Values estimated by a neural network for possibly hypothetical materials

When 4H-SiC (0001) contacted by HfAl3 is calculated with ML-r2SCAN with HSE06 band edges (remark: this method failed a lab check), the ΦBn is 1.17 eV. When MoB on SiGe(001) is calculated with ML-r2SCAN with HSE06 band edges (remark: this method failed a lab check), the ΦBn is 0.74 eV.